compound, functional, remark, conduction-band offset ΔEc (barrier for electrons) [eV]
a-Nd2Si2O7 in contact with GaN, ML-r²SCAN with hybrid band edges, a learned potential made the glass; this method failed a lab check; 4f levels left out, 2.7